Machine-learning estimates for known or invented materials:

crystal  symmetry  theory  G-modulus [GPa]
MgNiIn4  I4/mcm  ML-r2SCAN+rVV10  26.6